Output of a DFT surrogate for materials that may not exist (not calculations)

## CaMgIn<sub>2</sub>Au<sub>2</sub>Se<sub>8</sub> in Fddd
ML-r2SCAN+rVV10 shifted to the HSE06 gap results
long-wavelength refractive-index anisotropy: 0.40

## C<sub>14</sub>H<sub>14</sub>BrClO in P-1
ML-r2SCAN+rVV10 shifted to the HSE06 gap results
long-wavelength refractive-index anisotropy: 0.30

## Li<sub>3</sub>BiO<sub>4</sub> in P4<sub>2</sub>/mnm
ML-r2SCAN shifted to the HSE06 gap results
long-wavelength refractive-index anisotropy: 0.054

## BaAs7 in P21/c
ML-r2SCAN shifted to the HSE06 gap results
long-wavelength refractive-index anisotropy: 0.229

## (C4N4Te4Cl2)(PF6) in C2/c
ML-r2SCAN+rVV10 shifted to the HSE06 gap results
long-wavelength refractive-index anisotropy: 1.06

## Sr<sub>2</sub>BeO<sub>3</sub> in C2/c
ML-r2SCAN+rVV10 shifted to the HSE06 gap results
long-wavelength refractive-index anisotropy: 0.0261

## NbSb3O7 in P-1
ML-r2SCAN shifted to the HSE06 gap results
long-wavelength refractive-index anisotropy: 0.091

## Fe2Cu3B4O11 in P2/c
ML-r2SCAN shifted to the HSE06 gap results
long-wavelength refractive-index anisotropy: 0.231

## C<sub>20</sub>H<sub>16</sub>N<sub>4</sub>O<sub>16</sub>Sb<sub>2</sub> in P-1
ML-r2SCAN+rVV10 shifted to the HSE06 gap results
long-wavelength refractive-index anisotropy: 0.41

## BiSb<sub>3</sub>O<sub>6</sub> in P2<sub>1</sub>/m
ML-r2SCAN+rVV10 shifted to the HSE06 gap results
long-wavelength refractive-index anisotropy: 0.113

## YBa<sub>2</sub>O<sub>5</sub> in Pbam
ML-r2SCAN+U shifted to the HSE06 gap results
long-wavelength refractive-index anisotropy: 0.244

## Ag2CdSiSe4 in Pmn21
ML-r2SCAN shifted to the HSE06 gap results
long-wavelength refractive-index anisotropy: 0.059

## Al<sub>5</sub>O<sub>6</sub>(AsO<sub>4</sub>) in P2/m
ML-r2SCAN shifted to the HSE06 gap results
long-wavelength refractive-index anisotropy: 0.0269

## KNa5YErI12 in C2
ML-r2SCAN shifted to the HSE06 gap + SOC results
long-wavelength refractive-index anisotropy: 0.0072

## Bi<sub>3</sub>GaO<sub>6</sub> in Cmc2<sub>1</sub>
ML-r2SCAN shifted to the HSE06 gap results
long-wavelength refractive-index anisotropy: 0.046

## MnHg3Ge2F18 in R-3
ML-r2SCAN+U shifted to the HSE06 gap results
long-wavelength refractive-index anisotropy: 0.0146

## C22H24Cl2O6Se in P1
ML-r2SCAN+rVV10 shifted to the HSE06 gap results
long-wavelength refractive-index anisotropy: 0.155

## Nd4Mn2O7Se3 in I41/amd
ML-r2SCAN shifted to the HSE06 gap results
long-wavelength refractive-index anisotropy: 0.34

## Ni<sub>4</sub>TiGeO<sub>8</sub> in Cm
ML-r2SCAN+U shifted to the HSE06 gap results
long-wavelength refractive-index anisotropy: 0.038

## FrKMn2O8 in I4122
ML-r2SCAN shifted to the HSE06 gap results
long-wavelength refractive-index anisotropy: 0.030

## Ba<sub>4</sub>RuH<sub>10</sub> in Cmmm
ML-r2SCAN shifted to the HSE06 gap + SOC results
long-wavelength refractive-index anisotropy: 0.032

## LiCd<sub>2</sub>F<sub>6</sub> in Pc
ML-r2SCAN+U shifted to the HSE06 gap results
long-wavelength refractive-index anisotropy: 0.64

## PdH<sub>2</sub>S<sub>4</sub>O<sub>14</sub> in P2<sub>1</sub>/c
ML-r2SCAN+rVV10 shifted to the HSE06 gap results
long-wavelength refractive-index anisotropy: 0.062

## Cs<sub>2</sub>KGaAs<sub>2</sub> in Ibam
ML-r2SCAN+rVV10 shifted to the HSE06 gap results
long-wavelength refractive-index anisotropy: 0.149

## Na3LaBr6 in C2
ML-r2SCAN+rVV10 shifted to the HSE06 gap results
long-wavelength refractive-index anisotropy: 0.0140

## C<sub>20</sub>H<sub>14</sub>BrNO<sub>4</sub> in P-1
ML-r2SCAN+rVV10 shifted to the HSE06 gap results
long-wavelength refractive-index anisotropy: 0.49

## CoV<sub>3</sub>O<sub>9</sub> in Pccn
ML-r2SCAN+U shifted to the HSE06 gap results
long-wavelength refractive-index anisotropy: 0.081

## K<sub>2</sub>SrCdF<sub>6</sub> in P2<sub>1</sub>/c
ML-r2SCAN shifted to the HSE06 gap results
long-wavelength refractive-index anisotropy: 0.0022

## TlCa<sub>2</sub>TaO<sub>6</sub> in P2<sub>1</sub>/c
ML-r2SCAN shifted to the HSE06 gap results
long-wavelength refractive-index anisotropy: 0.027

## NaHo(CO3)2 in Pmn21
ML-r2SCAN shifted to the HSE06 gap results
long-wavelength refractive-index anisotropy: 0.119

## Sr3Co2O5Br2 in Imm2
ML-r2SCAN+U shifted to the HSE06 gap results
long-wavelength refractive-index anisotropy: 0.207

## Pr3HfO7 in Ima2
ML-r2SCAN+U shifted to the HSE06 gap results
long-wavelength refractive-index anisotropy: 0.29